Neither calculated nor measured, every value below is a machine-learned model's estimate of what the named method would find. Some random noise has been added.

Q: What is the ML-HSE06 neutral complex binding energy for the nearest-neighbour pair of an interstitial Hf atom and a substitutional Zr atom in germanium? A: about 2.3 eV.
Evaluating the pair binding energy for germanium with the Zr_Ge substitutional defect sitting right next to a single Ta atom replacing Ge (remark: all defects neutral) with ML-HSE06 gives about 2.25 eV.
We report the ML-HSE06 pair dissociation energy (energy needed to split the neutral pair into isolated neutral defects) for interstitial F and the N_Ge substitutional defect in adjacent positions in the SiGe (F-43m) lattice as 2.89 eV.
ML-HSE06 predicts the pair binding strength (energy by which the neutral pair lies below its separate neutral constituents) for a pair of adjacent defects in SiGe, ordered as zinc blende (the real alloy is random) comprising a single Al atom replacing Ge and substitutional La on the Ge site to be 0.6 eV.
